Machine-learning estimates, not calculations

Compound & Method & Remark & Result \\
\hline
Zr (0001)/ScTe (10$\bar{1}$1) interface & surrogate r2SCAN+rVV10 & - & work of separation per unit area 2.36 J/m² \\
HfW$_{2}$ (111)/Si (100) interface & surrogate r2SCAN+rVV10 & this method failed a lab check: work of separation & work of separation per unit area 4.3 J/m² \\
tetragonal YSi$_{2}$ (001)/MnPt (001) interface & surrogate r2SCAN+rVV10 & - & work of separation per unit area 4.25 J/m² \\
InTe (111)/Sr$_{3}$GaN$_{3}$ (0001) interface & surrogate r2SCAN+rVV10 & this method failed a lab check: work of separation & work of separation per unit area 0.73 J/m² \\
Cmcm SnSe(010) on P63/mmc CaIn2P2(10-10) & surrogate r2SCAN+rVV10 & - & work of separation per unit area 0.52 J/m² \\
Cu (110)/FePd (001) interface & surrogate r2SCAN+rVV10 & - & work of separation per unit area 3.54 J/m² \\
Ta (111)/hexagonal Co (10$\bar{1}$1) interface & surrogate r2SCAN+rVV10 & - & work of separation per unit area 4.3 J/m² \\
Cd (10$\bar{1}$0)/HfB$_{2}$ (10$\bar{1}$1) interface & surrogate r2SCAN+rVV10 & - & work of separation per unit area 1.94 J/m² \\
Os (0001)/V$_{2}$AlC (0001) interface & surrogate r2SCAN+rVV10 & - & work of separation per unit area 6.37 J/m² \\
N-ended Ta$_{2}$N ($\bar{1}$2$\bar{1}$1) with an Al (001) overlayer & surrogate r2SCAN+rVV10 & this method has passed no lab check, and failed one on pairs that react & interface separation energy 2.75 J/m² \\
Er$_{2}$O$_{2}$Se (01$\bar{1}$1)/Si (110) interface & surrogate r2SCAN+rVV10 & - & work of separation per unit area 1.31 J/m² \\
Cmcm Nb2B3(010) on Pnma Co2Si(100) & surrogate r2SCAN+rVV10 & - & work of separation per unit area 5.73 J/m² \\